ML estimates for known or invented materials.

## amorphous Si83Hf17 oxynitride with 35% N
ML-r2SCAN+rVV10 results
remark: a learned potential made the glass
mean bond length: 1.772 Å

## 60.7Nb2O5–29.1SiO2–10.3Ta2O5 glass (mol%)
ML-r2SCAN+rVV10 results
remark: a learned potential made the glass
mean bond length: 1.903 Å

## 75.7ZnO–13Ga2O3–11.3WO3 glass (mol%)
ML-r2SCAN+rVV10 results
remark: a learned potential made the glass
mean bond length: 1.946 Å

## non-crystalline Fe38Co43Nb19
ML-r2SCAN results
remark: a learned potential made the glass
mean bond length: 2.632 Å